ML estimates for known or invented materials (not calculations).

K2SrCdP2 (No. 26) by ML-r2SCAN shifted to the HSE06 gap → E_onset (direct absorption, α = 10/μm) 2.45 eV